formula	symmetry	case	functional	remark	formation energy with Fermi level at valence band top (charge -1) [eV]
alpha-BaHf(PO4)2	-	C replacing O, in the growth that favours it most	ML-r2SCAN with HSE06 band edges	further charges may be stable	8.0
Mg2BrF3	R-3m, rhombohedral	Ni replacing Mg, in the growth that favours it most	ML-r2SCAN+rVV10 with HSE06 band edges	further charges may be stable	5.5